crystal, functional, remark, ideal work of separation (W_sep) [J m⁻²]
Fm-3m NaBr(110) on Fm-3m Mg2Sn(110), ML-r2SCAN+rVV10, this method failed a lab check, 0.63
film of MoSe2(0001) on SrH2(100), ML-r2SCAN+rVV10, this method failed a lab check, 0.32
film of TiSi(110) on Si2N2O(110), ML-r2SCAN+rVV10, this method failed a lab check, 2.01
"film of NiSi3P4(102) on Ru(0001), lattice match 2", ML-r2SCAN+rVV10, this method failed a lab check, 3.44
Fm-3m TiN(100) on Pbam Bi2Al4O9(001), ML-r2SCAN+rVV10, this method failed a lab check, 0.68
"film of YGa2(11-20) on trigonal SiO2(10-10), lattice match 2", ML-r2SCAN+rVV10, this method failed a lab check, 2.50
film of Nb2B3(010) on HgCdTe2(100) [zincblende (110)], ML-r2SCAN+rVV10, this method failed a lab check, 2.21
film of Rh(111) on BaMoO4(001), ML-r2SCAN+rVV10, this method failed a lab check, 0.93
film of TlF(100) on russellite Bi2WO6(120), ML-r2SCAN+rVV10, this method failed a lab check, 0.34
film of Co3O4(110) on CsGeI3(11-20), ML-r2SCAN+rVV10, this method failed a lab check, 0.76
film of CaNb2O6(010) on BaZnF4(010), ML-r2SCAN+rVV10, this method failed a lab check, 0.79
P213 CoSi(110) on F-43m CdTe(110), ML-r2SCAN+rVV10, this method failed a lab check, 1.03
film of ThSe2(100) on YPtSb(100), ML-r2SCAN+rVV10, this method failed a lab check, 1.09
film of CoSi2(111) on ZnSnF6(01-12), ML-r2SCAN+rVV10, this method failed a lab check, 0.55
"Pnma Ni2Si(100) on Pm-3m TbMg(110), fit 4", ML-r2SCAN+rVV10, this method failed a lab check, 3.58
film of Pt2Ge(11-21) on NdTe(100), ML-r2SCAN+rVV10, this method failed a lab check, 2.08
film of SrZnO2(001) on InAs(110), ML-r2SCAN+rVV10, this method failed a lab check, 0.93
film of Mg(0001) on CaF2(110), ML-r2SCAN+rVV10, this method failed a lab check, 0.42
film of AuSn4(001) on InAs(110), ML-r2SCAN+rVV10, this method failed a lab check, 0.74
film of MgS(100) on Cu2CdSiTe4(001), ML-r2SCAN+rVV10, this method failed a lab check, 0.45
film of ZnF2(110) on hexagonal CdS(10-10), ML-r2SCAN+rVV10, this method failed a lab check, 0.71
film of MgI2(0001) on fcc Co(100), ML-r2SCAN+rVV10, this method failed a lab check, 0.57
film of Na3As(0001) on LiF(100), ML-r2SCAN+rVV10, this method failed a lab check, 0.28
film of PbI2(0001) on MoSe2(0001), ML-r2SCAN+rVV10, this method failed a lab check, 0.21